# Estimates from a network trained on simulations (not simulated directly)

crystal; symmetry; system; functional; diffusion energy barrier [eV]
monoclinic CdMg2Nb2O8; C2/c; Mg vacancy diffusion, ion charge: 2, path: the easiest; ML-HSE06 on a learned potential's paths; 1.23
orthorhombic Cu6S12Si2Zn3Zr; Cmc21; diffusion of interstitial Cu, ion charge: 1, path: the easiest; ML-r2SCAN on a learned potential's paths; 0.18
Ti2CoB6; Pmma; Co migration by the vacancy mechanism, path: the easiest; ML-r2SCAN on a learned potential's paths; 2.91
monoclinic AuCrS4; P2/m; diffusion of interstitial S, path: the easiest; ML-r2SCAN on a learned potential's paths; 0.60
Ba6Y2ZrMoO15; P321; Ba migration by the vacancy mechanism, charge: 2, path: the easiest; ML-r2SCAN on a learned potential's paths; 1.61
cubic O6Pr3Tl; Ia-3; Tl vacancy diffusion, ion charge: 2, path: the easiest; ML-HSE06 on a learned potential's paths; 1.68
orthorhombic In2SSe; Pmn21; diffusion of interstitial In, ion charge: 3, path: the easiest; ML-HSE06 on a learned potential's paths; 0.51
TaB2; P6/mmm; B migration by the interstitial mechanism, path: the easiest; ML-r2SCAN on a learned potential's paths; 0.41
orthorhombic MgPSbSi; I212121; Si vacancy diffusion, ion charge: 2, path: the easiest; ML-r2SCAN+rVV10 on a learned potential's paths; 0.86
trigonal Ba2CaCuO2Se2; P3m1; Cu vacancy diffusion, path: the easiest; ML-r2SCAN on a learned potential's paths; 0.91
orthorhombic Mg3O7Sn2; Cmcm; diffusion of interstitial O, path: the easiest; ML-r2SCAN on a learned potential's paths; 1.18
trigonal AsCo3Ge8; P3; Ge vacancy diffusion, path: the easiest; ML-r2SCAN on a learned potential's paths; 0.66
orthorhombic Co3Ga4Rh8Zn; Ibam; Rh vacancy diffusion, path: the easiest; ML-r2SCAN on a learned potential's paths; 2.21
orthorhombic Co5Ho8O2P3Zr12; Cmm2; P vacancy diffusion, path: the easiest; ML-r2SCAN on a learned potential's paths; 2.59
orthorhombic AlGe2Ni2Ti; Ibca; diffusion of interstitial Ge, path: the easiest; ML-HSE06 on a learned potential's paths; 0.60
trigonal GeLiSbSe3; P3m1; diffusion of interstitial Se, path: the easiest; ML-r2SCAN+rVV10 on a learned potential's paths; 0.30
orthorhombic Ba4Mn3O10; Cmce; O vacancy diffusion, ion charge: -2, path: the easiest; ML-r2SCAN+U on a learned potential's paths; 0.62
monoclinic In3La4PtRh2Zn; Pm; diffusion of interstitial Pt, path: the easiest; ML-r2SCAN on a learned potential's paths; 0.80
Re3Cr3O; Fd-3m; O migration by the vacancy mechanism, path: the easiest; ML-r2SCAN on a learned potential's paths; 2.87
tetragonal Au2BaV2; I4/mmm; diffusion of interstitial Au, path: the easiest; ML-r2SCAN on a learned potential's paths; 0.39
Ti2NbIr; Fm-3m; Nb migration by the vacancy mechanism, path: the easiest; ML-r2SCAN on a learned potential's paths; 0.99
ZnGa2Te4; I-4; Zn migration by the interstitial mechanism, charge: 2, path: the easiest; ML-r2SCAN+rVV10 on a learned potential's paths; 0.74
orthorhombic Li3Mg; Pmm2; Li vacancy diffusion, path: the easiest; ML-r2SCAN on a learned potential's paths; 0.20
monoclinic BeHgSe2; C2/c; Be vacancy diffusion, ion charge: 2, path: the easiest; ML-HSE06 on a learned potential's paths; 1.22